Formula	Symmetry	Functional	VB1–VB2 splitting [eV]
Tl2BiH3F2	P-1	ML-r²SCAN+rVV10	0.757